Machine-learning estimates, not calculations

ML-estimated r²SCAN+rVV10 predicts that Nb(100) grown on Ag2O(100) (remark: this method failed a lab check: work of separation) has a work per unit area to separate the interface into two free surfaces of 5.71 J/m^2.
ML-estimated r²SCAN+rVV10 predicts that Ti3SiC2(0001) grown on NdAlO3(10-11) (remark: this method failed a lab check: work of separation) has a work per unit area to separate the interface into two free surfaces of 2.16 J/m^2.
ML-estimated r²SCAN+rVV10 predicts that ZrSiS(001) grown on RbYS2(0001) (remark: this method failed a lab check: work of separation) has a work per unit area to separate the interface into two free surfaces of 0.26 J/m^2.
ML-estimated r²SCAN+rVV10 predicts that Pnma GeSe(001) on Pnma LaGaO3(100) has a work per unit area to separate the interface into two free surfaces of 0.44 J/m^2.
ML-estimated r²SCAN+rVV10 predicts that YGa2(10-11) grown on MnPt(110) has a work per unit area to separate the interface into two free surfaces of 3.18 J/m^2.
ML-estimated r²SCAN+rVV10 predicts that Au(110) grown on PtCoO2(01-12) has a work per unit area to separate the interface into two free surfaces of 1.74 J/m^2.
ML-estimated r²SCAN+rVV10 gives CaSe(100) grown on MgTa2O6(100) a work per unit area to separate the interface into two free surfaces of 0.49 J/m^2.
ML-estimated r²SCAN+rVV10 predicts that a La(001) coating on anti-CdI2-type Nb2C(0001) (remark: this method has passed no lab check, and failed one on pairs that react) has a reversible work per unit area to separate the interface into two free surfaces of 2.89 J/m^2.
ML-estimated r²SCAN+rVV10 gives ScRh3(100) grown on TiRu(100) a work per unit area to separate the interface into two free surfaces of 5.73 J/m^2.
ML-estimated r²SCAN+rVV10 predicts that TiSi2(010) (Cmcm) grown on ZrRu(110) has a work per unit area to separate the interface into two free surfaces of 3.87 J/m^2.
ML-estimated r²SCAN+rVV10 predicts that SrZn2P2(0001) grown on t-ZrO2(101) has a work per unit area to separate the interface into two free surfaces of 0.82 J/m^2.
ML-estimated r²SCAN+rVV10 predicts that a Ru(0001) coating on Ca-terminated orthorhombic perovskite-type CaZrO3(010) (remark: this method failed a lab check: a work of adhesion's change between two substrates) has a reversible work per unit area to separate the interface into two free surfaces of 1.23 J/m^2.
ML-estimated r²SCAN+rVV10 gives WB(001) grown on BaTiF6(11-20) (remark: this method failed a lab check: work of separation) a work per unit area to separate the interface into two free surfaces of 0.54 J/m^2.
ML-estimated r²SCAN+rVV10 gives ScPt3(100) grown on RuO2(110) a work per unit area to separate the interface into two free surfaces of 3.16 J/m^2.
ML-estimated r²SCAN+rVV10 predicts that Pb(111) on BaSO4(100) (baryte structure) (remark: this method failed a lab check: a work of adhesion's change between two substrates) has a reversible work per unit area to separate the interface into two free surfaces of 0.37 J/m^2.
ML-estimated r²SCAN+rVV10 gives a Sr(111) coating on Ti-terminated 312 MAX-type Ti3AlC2(0001) (remark: this method has passed no lab check, and failed one on pairs that react) a reversible work per unit area to separate the interface into two free surfaces of 1.79 J/m^2.
ML-estimated r²SCAN+rVV10 predicts that InP(111)A grown on BeTe(111)B has a work per unit area to separate the interface into two free surfaces of 1.94 J/m^2.
ML-estimated r²SCAN+rVV10 predicts that Pt3Ge2(100) grown on CaZnF4(112) (remark: this method failed a lab check: work of separation) has a work per unit area to separate the interface into two free surfaces of 0.73 J/m^2.
ML-estimated r²SCAN+rVV10 predicts that Ba3P14(010) grown on KBr(100) has a work per unit area to separate the interface into two free surfaces of 0.2 J/m^2.
ML-estimated r²SCAN+rVV10 predicts that MnIr(112) grown on Gd2BiO2(103) has a work per unit area to separate the interface into two free surfaces of 2.21 J/m^2.
ML-estimated r²SCAN+rVV10 gives P63/mmc NiSb(10-10) on Fm-3m BaS(100) (remark: this method failed a lab check: work of separation) a work per unit area to separate the interface into two free surfaces of 0.42 J/m^2.
ML-estimated r²SCAN+rVV10 predicts that HfH2(112) grown on V3Ge(100) has a work per unit area to separate the interface into two free surfaces of 3.95 J/m^2.
ML-estimated r²SCAN+rVV10 predicts that MnAs(10-10) grown on PdCoO2(01-12) has a work per unit area to separate the interface into two free surfaces of 1.44 J/m^2.
ML-estimated r²SCAN+rVV10 predicts that Pnma NiSi(001) on Pm-3m YMg(100) has a work per unit area to separate the interface into two free surfaces of 3.37 J/m^2.